{"formula": "PbSe(100) [Fm-3m]/CsN3(112) [I4/mcm]", "xc": "ML-r²SCAN+rVV10", "remark": "this method failed a lab check", "W_sep [J/m²]": 0.38}
{"formula": "Sc4Te2SeS3", "sg": "P312", "xc": "ML-r2SCAN meta-GGA", "average electron effective mass [m_0]": 0.75}